# Surrogate-model predictions for materials that may not exist (not calculations)

gallium chloride (GaCl3) in No. 12, at 300 K by ML-r2SCAN+rVV10 → isotopically pure κ_ph 1.7 W/mK
Li8In12Sn2Ge3Se20 in No. 2 by ML-r2SCAN+rVV10 → mean κ_lat at 300 K with no phonon–isotope scattering (r2SCAN phonon BTE) 0.7 W/mK
Tl2LaSbS4 in C2 by ML-r2SCAN → mean κ_lat at 300 K with no phonon–isotope scattering (r2SCAN phonon BTE) 0.6 W/mK
Hf3Se2S4 in No. 12, temperature: 300 by ML-r2SCAN → mean κ_lat at 300 K with no phonon–isotope scattering (r2SCAN phonon BTE) 6 W/mK
BaSr2WN4 in No. 61, at 300 K by ML-r2SCAN → isotopically pure κ_ph 1.4 W/mK
BaVAs2O8 in No. 14, at 300 K by ML-r2SCAN+U → isotopically pure κ_ph 1.2 W/mK
Lu2S3 in R-3c by ML-r2SCAN → mean κ_lat at 300 K with no phonon–isotope scattering (r2SCAN phonon BTE) 7 W/mK
In5P8S5 in No. 5, at 300 K by ML-r2SCAN → isotopically pure κ_ph 2.4 W/mK
YB11N12 in No. 26 by ML-r2SCAN+rVV10 → mean κ_lat at 300 K with no phonon–isotope scattering (r2SCAN phonon BTE) 35 W/mK
TlYbZnCl7 in No. 2, at 300 K by ML-r2SCAN+rVV10 → isotopically pure κ_ph 0.5 W/mK
C14H30CoN2O16 in No. 2, at 300 K by ML-r2SCAN+U → isotopically pure κ_ph 1.8 W/mK
NaAgMgSnSe4 in No. 82, temperature: 300 by ML-r2SCAN → mean κ_lat at 300 K with no phonon–isotope scattering (r2SCAN phonon BTE) 0.8 W/mK
MgFeRhO4 in No. 91, at 300 K by ML-r2SCAN+U → isotopically pure κ_ph 31 W/mK
Pr3WO6(BO3) in No. 173, at 300 K by ML-r2SCAN → isotopically pure κ_ph 2.5 W/mK
Ag2MgGeSeS3 in No. 8 by ML-r2SCAN → mean κ_lat at 300 K with no phonon–isotope scattering (r2SCAN phonon BTE) 0.8 W/mK
Bi(SO4)F in Pnma by ML-r2SCAN+rVV10 → mean κ_lat at 300 K with no phonon–isotope scattering (r2SCAN phonon BTE) 1.1 W/mK